Within ML-r²SCAN+rVV10, As and Mg on each other's sites in Mg2ZnAs2 (I41/acd) (charge: 0) is found to have an E_f (close antisite pair) of 3.4 eV.

The interchange of one Sr atom and one Bi atom in SrCaBi4O8 (P1) (charge: 0) was studied in ML-r2SCAN, where its E_f (close antisite pair) equals 0.3 eV.

The interchange of one Cr atom and one Pt atom in CrPt3 (Pm-3m) (charge: 0) was studied in ML-r2SCAN, where its E_f (close antisite pair) equals 0.7 eV.

Tl and O on each other's sites in Tl4TiO4 (P21/m) (charge: 0) was studied in ML-r2SCAN, where its E_f (close antisite pair) equals 3.6 eV.

The interchange of one As atom and one O atom in BaCu3As2Pb2O11 (P2_1/c) (charge: 0) was studied in ML-r²SCAN+U, where its E_f (close antisite pair) equals 5.9 eV.

The interchange of one La atom and one P atom in LaMnFeP2 (I-4m2) (charge: 0) was studied in ML-r2SCAN, where its E_f (close antisite pair) equals 5.6 eV.

Within ML-r2SCAN, the interchange of one Si atom and one Ge atom in GeSi2O6 (P3_2) (charge: 0) is found to have an E_f (close antisite pair) of 0.0 eV.

Within ML-r2SCAN, the interchange of one Ba atom and one Pt atom in Ba2Pt7O18 (P-1) (charge: 0) is found to have an E_f (close antisite pair) of 5.5 eV.